Q: What does ML-PBEsol+U give for alphaII-VO(PO₄) (remark: without LO-TO splitting)?
A: The top zone-centre optical mode is 1156 cm-1.

Task: estimate the ML-r²SCAN+U result for Ga₁₀O₁₄S (space group C2/m) (remark: without LO-TO splitting).
Answer: top zone-centre optical mode 827 cm-1

Q: What does ML-HSE06 give for Yb₆MgO₄(PO₄)₄ (space group P1̄) (remark: without LO-TO splitting)?
A: The top zone-centre optical mode is 1150 cm-1.

Task: estimate the ML-r²SCAN result for La19Hf8In8N17 (space group F-43m) (remark: without LO-TO splitting).
Answer: top zone-centre optical mode 578 cm-1

Task: estimate the ML-r²SCAN result for BiPO₄ (space group C2/c) (remark: without LO-TO splitting).
Answer: top zone-centre optical mode 1055 cm-1

Task: estimate the ML-r²SCAN result for Y₂Bi₁₂GeRuO₂₄ (space group R3̄) (remark: without LO-TO splitting).
Answer: top zone-centre optical mode 657 cm-1

Q: What does ML-r²SCANh give for Rb2PbS3 (space group Cmc21) (remark: without LO-TO splitting)?
A: The top zone-centre optical mode is 352 cm-1.

Task: estimate the ML-r²SCAN+U result for BaCa₂O₃ (space group Cmmm) (remark: without LO-TO splitting).
Answer: top zone-centre optical mode 466 cm-1